ML-HSE06 gives BNb$_{3}$(AsO$_{4}$)$_{6}$ [R3] a high-frequency relative permittivity of 3.2.